Machine-learning estimates, not calculations

{"formula": "I41md TaP(101) on P63/mmc TiSe(10-10)", "xc": "ML-estimated r²SCAN+rVV10", "work per unit area to separate the interface into two free surfaces [J/m2]": 1.8}
{"formula": "P63/mcm Hf5Ge3(10-10) on P6/mmm NbAu2(10-11)", "xc": "ML-estimated r²SCAN+rVV10", "work per unit area to separate the interface into two free surfaces [J/m2]": 3.9}
{"formula": "Ag3AsS3(11-20) on top of TlSe(100)", "xc": "ML-estimated r²SCAN+rVV10", "work per unit area to separate the interface into two free surfaces [J/m2]": 0.4}
{"formula": "F-43m LuNiSb(110) on P21/m HfSe3(10-1)", "xc": "ML-estimated r²SCAN+rVV10", "work per unit area to separate the interface into two free surfaces [J/m2]": 1.8}
{"formula": "Nb3Sn(100) on top of LiI(100)", "xc": "ML-estimated r²SCAN+rVV10", "remark": "this method failed a lab check: work of separation", "work per unit area to separate the interface into two free surfaces [J/m2]": 0.7}
{"formula": "Pm-3m VIr3(110) on Pm-3m Cu3Au(100)", "xc": "ML-estimated r²SCAN+rVV10", "work per unit area to separate the interface into two free surfaces [J/m2]": 4.1}
{"formula": "P4/mmm NbRu(111) on Pm-3m Ti3InN(100)", "xc": "ML-estimated r²SCAN+rVV10", "work per unit area to separate the interface into two free surfaces [J/m2]": 4.2}
{"formula": "TbMg(100) on top of Nb3Pt(110)", "xc": "ML-estimated r²SCAN+rVV10", "work per unit area to separate the interface into two free surfaces [J/m2]": 3.6}
{"formula": "ScAl3(110) on top of NbP(101)", "xc": "ML-estimated r²SCAN+rVV10", "work per unit area to separate the interface into two free surfaces [J/m2]": 2.6}
{"formula": "film of CoAl(110) on rock salt-structured ZrN(110)", "xc": "ML-estimated r²SCAN+rVV10", "remark": "this method has passed no lab check, and failed one on pairs that react", "reversible work per unit area to separate the interface into two free surfaces [J/m2]": 3.2}
{"formula": "tetragonal YSi2(001) on top of NdCd(110)", "xc": "ML-estimated r²SCAN+rVV10", "work per unit area to separate the interface into two free surfaces [J/m2]": 2}
{"formula": "ZrOS(110) on top of HgCdTe2(100) [zincblende (110)]", "xc": "ML-estimated r²SCAN+rVV10", "work per unit area to separate the interface into two free surfaces [J/m2]": 0.4}